{"formula": "Lu2AlN", "sg": "P6_3/mmc, hexagonal", "case": "N interstitial migration, path: the easiest", "xc": "ML-r2SCAN on a learned potential's paths", "migration energy ΔE_m [eV]": 1.14}
{"formula": "Ca3Cu2Ge2", "sg": "Immm, orthorhombic", "case": "Ca interstitial migration, path: the easiest", "xc": "ML-r2SCAN on a learned potential's paths", "migration energy ΔE_m [eV]": 0.25}
{"formula": "Zr2Sc9MnSn24Rh4", "sg": "R3m, rhombohedral", "case": "vacancy-mediated Sn self-diffusion, path: the easiest", "xc": "ML-r2SCAN on a learned potential's paths", "migration energy ΔE_m [eV]": 0.54}
{"formula": "SrCO3", "sg": "Pnma, orthorhombic", "case": "vacancy-mediated Sr self-diffusion, ion charge: 2, path: the easiest", "xc": "ML-HSE06 on a learned potential's paths", "migration energy ΔE_m [eV]": 1.32}
{"formula": "SnTi3O8", "sg": "P-1, triclinic", "case": "vacancy-mediated O self-diffusion, ion charge: -2, path: the easiest", "xc": "ML-HSE06 on a learned potential's paths", "migration energy ΔE_m [eV]": 0.95}
{"formula": "Fe7Ta", "sg": "Im-3m", "case": "Fe migration by the vacancy mechanism, path: the easiest", "xc": "ML-r2SCAN on a learned potential's paths", "migration energy ΔE_m [eV]": 0.72}
{"formula": "MgAgInGa", "sg": "R3m", "case": "Ag migration by the vacancy mechanism, path: the easiest", "xc": "ML-r2SCAN on a learned potential's paths", "migration energy ΔE_m [eV]": 0.85}
{"formula": "CaV2O6", "sg": "Pnma, orthorhombic", "case": "vacancy-mediated Ca self-diffusion, ion charge: 2, path: the easiest", "xc": "ML-HSE06 on a learned potential's paths", "migration energy ΔE_m [eV]": 1.76}
{"formula": "ZnLa2B10O19", "sg": "C2, monoclinic", "case": "vacancy-mediated Zn self-diffusion, ion charge: 2, path: the easiest", "xc": "ML-HSE06 on a learned potential's paths", "migration energy ΔE_m [eV]": 2.20}
{"formula": "SrCdI4", "sg": "Cmcm, orthorhombic", "case": "vacancy-mediated I self-diffusion, ion charge: -1, path: the easiest", "xc": "ML-HSE06 on a learned potential's paths", "migration energy ΔE_m [eV]": 0.54}
{"formula": "RuAl", "sg": "Pm-3m", "case": "Al migration by the interstitial mechanism, path: the easiest", "xc": "ML-r2SCAN on a learned potential's paths", "migration energy ΔE_m [eV]": 0.41}
{"formula": "CuBS", "sg": "R3m, rhombohedral", "case": "vacancy-mediated S self-diffusion, ion charge: -2, path: the easiest", "xc": "ML-r2SCAN+rVV10 on a learned potential's paths", "migration energy ΔE_m [eV]": 1.86}